These calculated values have been blurred a little, so none is exact.

Here the p-SBH for a Pm$\bar{3}$n V$_3$Sb(100) contact to P4$_2$/mnm MgF$_2$(110) (remark: this method failed a lab check: a barrier's change between two metals on one substrate) is given by approximate r2SCAN+rVV10 with HSE06 band edges as about 7.76 eV.
In approximate DFT-HSE06, the impurity energy in bulk Si$_{0.5}$Ge$_{0.5}$ relative to bulk silicon associated with Ga replacing Ge or Si at the interface between Si$_{0.5}$Ge$_{0.5}$ and the Si(111) substrate (1.95 x 10^14 cm^-2) (remark: the alloy is an ordered stand-in) is -0.39 eV.
For a system consisting of a Cl atom occupying an O lattice site neighboring a missing Al atom in α-Al$_2$O$_3$ (R$\bar{3}$c) (remark: Cl_O–v_Al can rearrange into a lower defect; v_Al can rearrange into a lower defect), the approximate DFT-HSE06 E$_{bind}$ (neutral defects, > 0 is attractive) is 9.70 eV.
As for Sb replacing Ge or Si at the interface between Si$_{0.5}$Ge$_{0.5}$ and the Si(110) substrate (0.6 x 10^14 cm^-2) (remark: the alloy is an ordered stand-in), the segregation energy E$_{seg}$ from the Si$_{0.5}$Ge$_{0.5}$ interior with approximate DFT-r2SCAN comes out at about -0.03 eV.
The approximate DFT-r2SCAN E(d = 4.08 Å) − E(nearest pair) for q = +1 (lowest found) for an Al atom occupying a Ti lattice site neighboring a missing O atom in rutile (TiO$_2$) (remark: sensitive to the host's soft mode) is 0.32 eV.
With exchange and correlation described by approximate DFT-r2SCAN, the (3+/2+) triple donor level above the valence band for C on O's site next to Zr on Al's site in α-Al2O3 (R-3c) is about 1.7 eV.
Our approximate DFT-HSE06 estimate of the (-/2-) double acceptor level below the conduction band for a substitutional Al dopant neighboring a substitutional N dopant in c-Si (remark: at or just beyond a band edge in HSE06) is about 0.1 eV.
Using approximate DFT-HSE06, we find that the segregation energy E$_{seg}$ from the Si$_{0.5}$Ge$_{0.5}$ interior for P replacing Ge or Si at the interface between Si$_{0.5}$Ge$_{0.5}$ and the Si(110) substrate (1.19 x 10^14 cm^-2) (remark: the alloy is an ordered stand-in) is -0.02 eV.
Here the (0/-) acceptor level above the valence band for a Ti atom occupying a Hf lattice site neighboring an Y atom occupying a Hf lattice site in ordered Hf$_{0.5}$Zr$_{0.5}$O$_2$ (Pc, long-range-ordered alloy) is given by approximate PBE0 as about 1.60 eV.
The (3+/2+) triple donor level above the valence band obtained with approximate DFT-r2SCAN for a C atom occupying an Al lattice site neighboring the O self-interstitial in corundum (Al$_2$O$_3$) (remark: the host may rearrange around C_Al–O_i(+3)) is about -0.31 eV.
Turning to the Pna2$_1$ MgGeN$_2$(010)/Fd$\bar{3}$m MgAl$_2$O$_4$(111) interface, the approximate r2SCAN+rVV10 with HSE06 band edges VBO (MgGeN$_2$ − MgAl$_2$O$_4$) amounts to about 1.44 eV.
For a system consisting of a P atom occupying a N lattice site neighboring the N self-interstitial in wurtzite GaN (P6$_3$mc), the approximate DFT-HSE06 (0/-) acceptor level above the valence band is 2.65 eV.
The approximate r2SCAN+rVV10 result for the ideal work of separation of P6$_3$/mmc Cr$_2$AlC(0001) on top of Cmc2$_1$ Si$_2$N$_2$O(100) (remark: this method failed a lab check: work of separation) is 3.69 J m⁻².
Approximate DFT-HSE06 puts the 3D migration barrier for C migration by the vacancy mechanism in Al2O3 (R-3c, corundum, on O's site, paired with a vacancy of O, charge -2) (remark: At the highest saddle the closed shell isn't the lowest electronic state) at 5.55 eV.
Evaluating the migration barrier in the (0 0 1) plane for migration of the Au interstitial in AlN (P6$_3$mc, wurtzite, 1+ charge state) with approximate DFT-HSE06 gives 1.0 eV.
[approximate DFT-HSE06] The metastable (2-/3-) triple acceptor level below the conduction band for P on Si's site next to a vacancy of N in β-Si3N4 (P63/m) (remark: P_Si–v_N can rearrange into a lower defect) is 1.26 eV.
[approximate HSE06 (VASP, unrelaxed, k points: 2)] The impurity segregation energy from the bulk for substitutional Ga on Ge site 3 of plane 4, with 1 Ge and 3 Si nearest neighbors, in sample 4 of an amorphous Ti$_{0.50}$(Si,Ge)0.50 contact to Si$_{0.5}$Ge$_{0.5}$ is -0.52 eV.
Approximate DFT-HSE06 | F on N's site in wurtzite GaN (P63mc) | (2+/0) transition level below the conduction band | about 0.72 eV
